BiPb on amorphous HfO2 was studied in ML-r2SCAN (remark: a learned potential made the glass), where its unrelaxed work of separation equals 0.22 J/m².
Within ML-r2SCAN, crystalline Nb3Ta on amorphous HfSiO4 with 4.5 O/nm² between them (remark: a learned potential made the glass) is found to have a unrelaxed work of separation of 1.68 J/m².